Estimates, from a fitted model

Columns: ML-estimated formation enthalpy [eV per atom]; ML-estimated tensile modulus [GPa]; ML-estimated highest zone-centre phonon frequency [cm⁻¹]
hexagonal WCo (P-6m2) | -0.01 303 250
CsSmS3 | -1.70 45.5 420
Li3BrN2 | -0.80 46.5 1200
Co3P | -0.40 205 430
AlB2H11Mg | -0.13 25.5 2600
VNiO3 | -2.02 215 710
Ca0.1Zn0.9S | -1.14 75 360
RbC (I41/acd) | 0.00 17.9 1800
Zn5Pt4 | -0.51 165 230
LiGdF4 | -4.03 86 460
Co3As2O6 | -1.34 105 800
AlI2 | -0.71 13.7 430
Dy3Cu6Si2 | -0.49 141 320
Dy3Cd2I13 | -1.28 19.4 160
Na3Pd2 | -0.17 39.8 230
Tl12Se13O4 | -0.35 21.1 510